# ML estimates

## BL PbSb2S4
ML-r2SCAN+rVV10 results
remark: this method failed a lab check
work of separation W_sep: 0.29 J/m^2

## BL InOBr
ML-r2SCAN+rVV10 results
remark: this method failed a lab check
work of separation W_sep: 0.21 J/m^2

## BL SiAs
ML-r2SCAN+rVV10 results
remark: this method failed a lab check
work of separation W_sep: 0.26 J/m^2

## BL ZnB2Se6
ML-r2SCAN+rVV10 results
remark: this method failed a lab check
work of separation W_sep: 0.29 J/m^2

## BL GeBr2
ML-r2SCAN+rVV10 results
remark: this method failed a lab check
work of separation W_sep: 0.21 J/m^2

## BL TaCoS3
ML-r2SCAN+rVV10 results
remark: this method failed a lab check
work of separation W_sep: 0.33 J/m^2

## BL LiNbCl6
ML-r2SCAN+rVV10 results
remark: this method failed a lab check
work of separation W_sep: 0.21 J/m^2

## BL PbP2Se4
ML-r2SCAN+rVV10 results
remark: this method failed a lab check
work of separation W_sep: 0.27 J/m^2

## BL YI3
ML-r2SCAN+rVV10 results
remark: this method failed a lab check
work of separation W_sep: 0.17 J/m^2

## BL SbI3
ML-r2SCAN+rVV10 results
remark: this method failed a lab check
work of separation W_sep: 0.19 J/m^2

## BL MgB2Se6
ML-r2SCAN+rVV10 results
remark: this method failed a lab check
work of separation W_sep: 0.26 J/m^2

## bilayer V2TlSe3
ML-r2SCAN+rVV10 results
remark: this method failed a lab check
work of separation W_sep: 0.39 J/m^2